Properties predicted by machine learning for real and hypothetical materials:

- Pb(100)/1L-antimonene junction: ML-r2SCAN+rVV10 with HSE06 band edges (remark: this method failed a lab check) electron barrier 0.68 eV
- Cd(0001)/1L-PtSe<sub>2</sub> junction: ML-r2SCAN+rVV10 with HSE06 band edges (remark: this method failed a lab check) electron barrier 0.55 eV
- Ru(0001)/1L-SnS<sub>2</sub> junction: ML-r2SCAN+rVV10 with HSE06 band edges (remark: this method failed a lab check) electron barrier 0.81 eV
- monolayer α-In2Se3 (tetrahedral In down) on Pd(100): ML-r2SCAN+rVV10 with HSE06 band edges (remark: this method failed a lab check) electron barrier 0.42 eV